Crystal; Theory; Remark; n-SBH [eV]
GaSe monolayer supported on Ca2N; ML-r²SCAN+rVV10 with HSE06 band edges; this method failed a lab check; 0.6
monolayer GaSe on TiC(100); ML-r²SCAN+rVV10 with HSE06 band edges; this method failed a lab check; 1.0
monolayer arsenene on Ru(0001); ML-r²SCAN+rVV10 with HSE06 band edges; this method failed a lab check; 0.9
monolayer MoTe2 on Ni(100); ML-r²SCAN+rVV10 with HSE06 band edges; this method failed a lab check; 0.7
monolayer ZrS3 on NbC(100); ML-r²SCAN+rVV10 with HSE06 band edges; this method failed a lab check; 0.0
monolayer PtS2 on Nb(110); ML-r²SCAN+rVV10 with HSE06 band edges; this method failed a lab check; 1.9
WSi2N4 monolayer supported on TiTe2; ML-r²SCAN+rVV10 with HSE06 band edges; this method failed a lab check; 2.0
MoSSe monolayer (S side down) supported on Al(111); ML-r²SCAN+rVV10 with HSE06 band edges; this method failed a lab check; 0.3
BiOCl monolayer supported on Fe(110); ML-r²SCAN+rVV10 with HSE06 band edges; this method failed a lab check; -0.4
ZrS3 monolayer supported on NiSi2(110); ML-r²SCAN+rVV10 with HSE06 band edges; this method failed a lab check; 0.1
monolayer PtS2 on Cu3Au(111); ML-r²SCAN+rVV10 with HSE06 band edges; this method failed a lab check; 1.0
PdSe2 monolayer supported on Sn(100); ML-r²SCAN+rVV10 with HSE06 band edges; this method failed a lab check; 0.7